ML-r²SCAN with HSE06 band edges gives NbCr2 on O-terminated diamond(110) (remark: this method failed a lab check) an n-type Schottky barrier of 3.12 eV.
ML-r²SCAN gives Ca2PdF8 (No. 12) an E_form of -2.96 eV per atom.